1. Nb1 O1 Sc1 Zr2(001) surface [No. 123]: ML-r²SCAN workfunction 2.91 eV
2. GaTe monolayer/NbSe2: ML-r2SCAN+rVV10 work of separation without relaxation 0.26 J/m²
3. 55.1HfO2·12.4Al2O3·16.9TiO2·15.7ZrO2 glass: ML-r²SCAN (remark: a learned potential made the glass) static dielectric constant 18.7
4. tetragonal Ca4Bi2O(001) covered by cubic IrAs3(100): ML-r2SCAN+rVV10 with HSE06 band edges valence band step from Ca4Bi2O to IrAs3 0.42 eV
5. clinopyroxene LiCrGe2O6(112) surface [No. 14], from the bulk band edges: ML-r2SCAN+U ionization energy 7.29 eV
6. O17 V2 W4 [No. 12], missing vanadium atom (Va_V): ML-HSE (remark: further charges may be stable) (+/0) defect level above the top of the valence band 0.97 eV
7. Ca1 Cu2 S2 Si1 Te2(10-1) surface [No. 5]: ML-r²SCAN ionization energy 5.03 eV
8. In(101)/MgCO3(10−14) (calcite type): ML-r2SCAN+rVV10 with HSE06 band edges electron injection barrier 2.35 eV
9. Al53Zr47 glass: ML-r²SCAN (remark: a learned potential made the glass) formation energy -0.32 eV per atom
10. Ag2ZrV5Te8 [P-1], Te vacancy: ML-HSE (remark: further charges may be stable) (+/0) defect level above the top of the valence band 0.44 eV
11. strontium nitride chloride (Sr2NCl) [No. 166]: ML-HSE predicted E_gap 2.87 eV
12. Cr2 Ge2 Mn27 O16 Sr4 [No. 2]: ML-r2SCAN+U electron effective mass m* 1.77 m_0